Output of a DFT surrogate for known or invented materials.

Zn$_x$Mg$_{1-x}$Te (x = 0.3125)/AlSb heterostructure, coherently strained to (110)-oriented GaSb by ML-HSE06 + SOC => estimated energy gap of Zn$_{0.3125}$Mg$_{0.6875}$Te 2.43 eV
In0.0625Al0.5Ga0.4375Sb/In0.75Al0.25As0.5P0.5 on InP(001) by ML-HSE06 + SOC => estimated energy gap of In$_{0.0625}$Al$_{0.5}$Ga$_{0.4375}$Sb 0.87 eV
In$_{0.375}$Ga$_{0.625}$As$_{0.0625}$Sb$_{0.9375}$/In$_x$Al$_{1-x}$Sb (x = 0.25) heterostructure, coherently strained to (001)-oriented In$_{0.125}$Al$_{0.875}$Sb by ML-HSE06 + SOC => estimated energy gap of In$_{0.375}$Ga$_{0.625}$As$_{0.0625}$Sb$_{0.9375}$ 0.238 eV
InAs/ZnSe0.0625Te0.9375 on GaSb(001) by ML-HSE06 + SOC => estimated energy gap of InAs 0.271 eV
InAs$_{1-x}$P$_x$ (x = 0.8125)/In$_{0.5}$Al$_{0.5}$As$_{0.5}$P$_{0.5}$ heterostructure, coherently strained to (001)-oriented InAs by ML-HSE06 + SOC => estimated energy gap of InAs$_{0.1875}$P$_{0.8125}$ 0.86 eV
ZnO/Al0.875Ga0.125N on AlN(0001) by ML-HSE06 + SOC => estimated energy gap of ZnO 2.37 eV
Cd$_x$Mg$_{1-x}$Se (x = 0.5)/In$_x$Al$_{1-x}$P (x = 0.1875) heterostructure, coherently strained to (001)-oriented InP by ML-HSE06 + SOC => estimated energy gap of Cd$_{0.5}$Mg$_{0.5}$Se 2.26 eV
GaAs0.9375Sb0.0625/GaP0.5Sb0.5 on GaAs0.75Sb0.25(110) by ML-HSE06 + SOC => estimated energy gap of GaAs$_{0.9375}$Sb$_{0.0625}$ 0.85 eV
In$_{0.375}$Ga$_{0.625}$As$_{0.4375}$Sb$_{0.5625}$/In$_{0.1875}$Al$_{0.8125}$As$_{0.5}$Sb$_{0.5}$ heterostructure, coherently strained to (001)-oriented InP by ML-HSE06 + SOC => estimated energy gap of In$_{0.375}$Ga$_{0.625}$As$_{0.4375}$Sb$_{0.5625}$ 0.397 eV
Ge$_{1-x}$Sn$_x$ (x = 0.0625)/Si$_{1-x}$Ge$_x$ (x = 0.1875) heterostructure, coherently strained to (001)-oriented Si$_{0.75}$Ge$_{0.25}$ by ML-HSE06 + SOC => estimated energy gap of Ge$_{0.9375}$Sn$_{0.0625}$ 0.383 eV
ZnS$_{1-x}$Se$_x$ (x = 0.6875)/GaAs heterostructure, coherently strained to (110)-oriented Ge by ML-HSE06 + SOC => estimated energy gap of ZnS$_{0.3125}$Se$_{0.6875}$ 2.36 eV
In$_{0.125}$Al$_{0.5}$Ga$_{0.375}$As/Si$_{0.21875}$Ge$_{0.6875}$Sn$_{0.09375}$ heterostructure, coherently strained to (110)-oriented Ge by ML-HSE06 + SOC => estimated energy gap of In$_{0.125}$Al$_{0.5}$Ga$_{0.375}$As 1.81 eV
GaAs/Al$_x$Ga$_{1-x}$Sb (x = 0.625) heterostructure, coherently strained to (001)-oriented AlAs$_{0.375}$Sb$_{0.625}$ by ML-HSE06 + SOC => estimated energy gap of GaAs 0.410 eV
Ge/Zn$_x$Mg$_{1-x}$Se (x = 0.6875) heterostructure, coherently strained to (001)-oriented GaAs by ML-HSE06 + SOC => estimated energy gap of Ge 0.72 eV
GaSb/In$_{0.3125}$Ga$_{0.6875}$As$_{0.3125}$Sb$_{0.6875}$ heterostructure, coherently strained to (001)-oriented InAs by ML-HSE06 + SOC => estimated energy gap of GaSb 0.61 eV
Hg0.25Mg0.75Se/AlP0.25Sb0.75 on InP(110) by ML-HSE06 + SOC => estimated energy gap of Hg$_{0.25}$Mg$_{0.75}$Se 2.11 eV